ML-r²SCAN and HSE06 gives BaMg2P2 in I4/mmm an ε_s of 18.7. ML-r²SCAN+U, with HSE06's ε∞ gives Ba2La4CuNiO10 in Cmmm an ε_s of 29.1. ML-r²SCAN gives ZnSn(SO4)2 in R-3 an ε_s of 28.4. ML-r²SCAN gives Cu2MnHfS4 in Pm an ε_s of 17.6. ML-r²SCAN, with HSE06's ε∞ predicts that wolframite-type NaScW2O8 has an ε_s of 14.0. ML-r²SCAN gives AgTaN2 in I-42d an ε_s of 13.1. ML-r²SCAN gives As2O5 in Cc an ε_s of 9.3. ML-r²SCAN+U and HSE06 gives RbBa2Cr2F11 in P4/mmm an ε_s of 7.2.